CoCr₃Te₆ [#163] by ML-r2SCAN, from the Fermi surface -> mean plasma frequency 2.00 eV
K₃(CO₃)F [#167], Sr-on-K substitution (Sr_K), in the growth that favours it most by ML-r2SCAN with HSE06 band edges (remark: further charges may be stable) -> formation energy with Fermi level in mid gap -0.02 eV
SrZnCrCl₇ [#13], (011) facet, from the bulk band edges by ML-r2SCAN+U -> ionization energy 7.89 eV
amorphous Si44Ta28Al28 oxynitride with 15% N by ML-HSE (remark: a learned potential made the glass) -> estimated gap with tail states 3.94 eV